Neither calculated nor measured, every value below is a machine-learned model's estimate of what the named method would find. Some random noise has been added.

Our ML-HSE06 estimate of the pair dissociation energy (energy needed to split the neutral pair into isolated neutral defects) for a pair of adjacent defects in In0.5Ga0.5As, with In and Ga in alternate (001) planes (the real alloy is mostly random) comprising substitutional Ge on the Ga site and Cr at an interstitial site is 0.3 eV.
The binding energy (separated minus paired, all defects neutral) that ML-HSE06 assigns to the H_Se substitutional defect as a nearest neighbour of substitutional Ca on the W site in WSe2 (P63/mmc) is 1.3 eV.
Note on the N3V complex in Si after capturing interstitial Ta (remark: all defects neutral): incremental interstitial binding energy with ML-HSE06 is about 1.7 eV.
The ML-r2SCAN number for the relaxed separation work (lower of the values for leaving the impurity on the film or on the substrate) of a film of Bi(0001) on NiSi(210) (MnP structure) with C impurities at 4.3e14 cm⁻² at the interface (remark: not checked against measurements) is about 0.4 J/m².
In the case of Ge at a site normally held by Al and one O atom in place of a host As atom side by side in AlAs (F-43m), the pair stabilization energy (energy saved by combining two neutral defects into a neutral complex) from ML-HSE06 is 0.35 eV.
For Fe at a site normally held by In and one Br atom in place of a host O atom on neighbouring sites in bixbyite In2O3, ML-HSE06 gives the binding energy (cost of moving the two defects far apart, all species neutral) as 0.7 eV.
Within the ML-HSE06 approximation, the binding energy (neutral pair relative to its separate neutral parts, positive if bound) for the 1NN complex of a single Mn interstitial with a single Ti atom replacing Zn in InGaZnO4 (P2/m) takes the value about 0.1 eV.
[ML-HSE06] The interstitial-to-cluster binding energy for the defect in Si (Fd-3m) made by adding interstitial S to the vacancy-centred MgV cluster (remark: all defects neutral) is 4.6 eV.
The bulk-to-interface segregation energy for the Hf3Ge2 (U3Si2 type)/Ge(110) heterointerface hosting the As_Ge substitutional defect (remark: an idealized interface), according to ML-r2SCAN, is -1.7 eV.
With exchange and correlation described by ML-HSE06, the pair dissociation energy (energy needed to split the neutral pair into isolated neutral defects) for an extra Ag atom between lattice sites as a nearest neighbour of the vanadium-on-Ge substitution in germanium is about 0.8 eV.
If ML-r2SCAN+rVV10 is used for an interface holding 10.5 F atoms per square nanometre between Nb(110) and Si-ended La2SiO5(010) (X1 oxyorthosilicate structure) (remark: this method failed a lab check: a work of adhesion's change between two substrates), the resulting relaxed separation work (lower of the values for leaving the impurity on the film or on the substrate) is 0.9 J/m².
Evaluating the best-site segregation energy (interface minus semiconductor interior) for an extra Mn atom between lattice sites at the interface between YSe and Si(001) (remark: an idealized interface) with ML-r2SCAN gives about -1.64 eV.
The value we adopt for the ML-HSE06 association energy (energy released on pairing, with all species neutral) of a defect pair in SiGe with an extra Pd atom between lattice sites next to one B atom in place of a host Si atom is 0.9 eV.
